Properties predicted by machine learning for real and hypothetical materials (not first-principles results)

Calculations on La2Pt7AlAs3 in C2/m with ML-r²SCAN yield a shear modulus of 44.5 GPa.
Calculations on the Cmc21 HfGeTe4 (010)/P-3c1 Mg4Nb2O9 (0001) heterojunction with ML-r²SCAN+rVV10 with HSE06 band edges yield a barrier height for holes going from HfGeTe4 to Mg4Nb2O9 of 1.80 eV.